Estimated by a model fitted to DFT

Fm-3m Co(110) on P4/mmm MnPt(110) / ML-predicted r²SCAN+rVV10 / interfacial work of separation 4 J/m^2
Ga4GeO8 (001) with a TiB (001) overlayer / ML-predicted r²SCAN+rVV10 (remark: this method failed a lab check: work of separation) / interfacial work of separation 4.1 J/m^2
Ag2BaSnS4 (010) with a Sr4As2O (110) overlayer / ML-predicted r²SCAN+rVV10 / interfacial work of separation 0.6 J/m^2
Cu(001) on KMgF3(110) (cubic perovskite structure) / ML-predicted r²SCAN+rVV10 (remark: this method failed a lab check: a work of adhesion's change between two substrates) / interfacial work of separation 0.5 J/m^2
YPt2 (110) with a Ti2O (01-11) overlayer / ML-predicted r²SCAN+rVV10 / interfacial work of separation 3.2 J/m^2
MgSiAs2 (101) with a SrMg (100) overlayer / ML-predicted r²SCAN+rVV10 (remark: this method failed a lab check: work of separation) / interfacial work of separation 1.7 J/m^2
Pd (110) with a SrTl (100) overlayer / ML-predicted r²SCAN+rVV10 / interfacial work of separation 3.5 J/m^2
I-42d CuBS2(101) on Pm-3m TlBr(100) / ML-predicted r²SCAN+rVV10 / interfacial work of separation 0.4 J/m^2